Machine-learned estimates follow: all values approximate what the named method would give, and none is a calculation or measurement. Some random noise has been added.

Estimated HSE06 predicts the pair binding energy for neutral defects (positive means attraction) for the Si_O–Ti_i complex in anatase TiO2 to be -0.36 eV.
For a substitutional Si impurity at the F site paired with a vanadium interstitial in cubic calcium fluoride, the E_bind for neutral defects (> 0 is attractive) expected from estimated HSE06 is about 3.0 eV.
According to estimated r2SCAN+rVV10, the film-substrate work of separation (including relaxation, with the impurity remaining on the surface where it is more stable) for an interface holding fluorine at a coverage of 1.27 ML between In(101) and orthorhombic perovskite-structured YAlO3(100) (remark: this method failed a lab check: a work of adhesion's change between two substrates) equals 1.7 J/m2.
At the estimated r2SCAN level, the interfacial dopant segregation energy for the La/Ge(110) heterointerface hosting an interstitial cobalt atom (remark: an idealized interface) is about -2.2 eV.
The entry for a film of Ag(001) on fluorite-structured CdF2(111) with 0.92 ML of nitrogen at the interface (remark: this method failed a lab check: a work of adhesion's change between two substrates) records the estimated r2SCAN+rVV10 relaxed adhesion energy (work per area to split the interface, minimized over which surface keeps the impurity) as 0.4 J/m2.
